Estimates, from a fitted model

For each compound: ML-estimated index of refraction; ML-estimated melting point T_m [K]; ML-estimated characteristic Debye temperature [kelvin]; ML-estimated Young's modulus E [GPa]
LiYP$_3$CO$_{11}$: 1.6, 1133, 472, 78
AgPtF3: 2.0, 832, 180, 38.6
Mg6Si2S9F10: 1.8, 1092, 440, 84
Si$_3$Au$_4$O$_{12}$: 2.0, 1080, 272, 72
TaH3O: 2.3, 731, 333, 94
LuO(OH) (P21/m): 1.9, 1667, 370, 138
Ga0.3Sn0.7Se: 3.8, 938, 202, 45.9
Na$_6$Ca$_2$Pb$_4$WO$_{16}$: 2.0, 1246, 314, 90